ML-HSE06 with spin–orbit coupling predicts that the InAs0.125P0.4375Sb0.4375/In0.5Al0.5As0.75Sb0.25 heterojunction (substrate: InAs(001)) has a predicted bandgap of InAs0.125P0.4375Sb0.4375 of 0.411 eV.
ML-HSE06 with spin–orbit coupling gives AlAs0.6875P0.3125/In0.125Al0.125Ga0.75P on In0.4375Ga0.5625P(001) a predicted bandgap of AlAs0.6875P0.3125 of 1.97 eV.
ML-HSE06 with spin–orbit coupling predicts that Si0.96875Sn0.03125/Si0.28125Ge0.65625Sn0.0625 on Si0.75Ge0.25(001) has a predicted bandgap of Si0.96875Sn0.03125 of 0.97 eV.
ML-HSE06 with spin–orbit coupling gives the In0.3125Al0.1875Ga0.5As0.625P0.375/GaSb0.4375As0.5625 heterojunction (substrate: InAs(001)) a predicted bandgap of In0.3125Al0.1875Ga0.5As0.625P0.375 of 0.60 eV.
ML-HSE06 with spin–orbit coupling predicts that the In0.125Ga0.875As0.25Sb0.75/Zn0.0625Cd0.9375S0.625Se0.375 heterojunction (substrate: InP(001)) has a predicted bandgap of In0.125Ga0.875As0.25Sb0.75 of 0.525 eV.
ML-HSE06 with spin–orbit coupling predicts that the AlSb0.4375As0.5625/Al0.0625Ga0.9375As0.4375P0.5625 heterojunction (substrate: InP(110)) has a predicted bandgap of AlAs0.5625Sb0.4375 of 1.53 eV.
ML-HSE06 with spin–orbit coupling predicts that the In0.0625Al0.8125Ga0.125As0.9375Sb0.0625/In0.6875Ga0.3125As0.8125P0.1875 heterojunction (substrate: GaP(001)) has a predicted bandgap of In0.0625Al0.8125Ga0.125As0.9375Sb0.0625 of 1.35 eV.
ML-HSE06 with spin–orbit coupling gives the InP/In0.625Al0.375As0.25P0.75 heterojunction (substrate: InP(001)) a predicted bandgap of InP of 1.38 eV.
ML-HSE06 with spin–orbit coupling gives the Ga0.25In0.75As/Ga0.875Al0.125Sb heterojunction (substrate: Al0.3125Ga0.6875Sb(001)) a predicted bandgap of In0.75Ga0.25As of 0.211 eV.
ML-HSE06 with spin–orbit coupling predicts that the GaSb0.5As0.5/Ga0.625Al0.375As heterojunction (substrate: GaAs(110)) has a predicted bandgap of GaAs0.5Sb0.5 of 0.68 eV.
ML-HSE06 with spin–orbit coupling gives the Ga0.5625In0.4375Sb/Al0.1875In0.8125As heterojunction (substrate: InAs(001)) a predicted bandgap of In0.4375Ga0.5625Sb of 0.330 eV.
ML-HSE06 with spin–orbit coupling predicts that Al0.5Ga0.5As/InP on In0.875Ga0.125P(001) has a predicted bandgap of Al0.5Ga0.5As of 1.58 eV.
ML-HSE06 with spin–orbit coupling predicts that MgS0.1875Se0.8125/In0.3125Al0.6875As on GaSb(001) has a predicted bandgap of MgS0.1875Se0.8125 of 3.12 eV.
ML-HSE06 with spin–orbit coupling gives the Ga0.8125In0.1875Sb/In0.625Ga0.375As0.8125P0.1875 heterojunction (substrate: GaAs(110)) a predicted bandgap of In0.1875Ga0.8125Sb of 0.250 eV.
ML-HSE06 with spin–orbit coupling gives the InAs/In0.3125Al0.6875As0.3125Sb0.6875 heterojunction (substrate: InAs(110)) a predicted bandgap of InAs of 0.291 eV.
ML-HSE06 with spin–orbit coupling gives the AlSb0.9375As0.0625/AlSb0.875As0.125 heterojunction (substrate: GaSb(001)) a predicted bandgap of AlAs0.0625Sb0.9375 of 1.50 eV.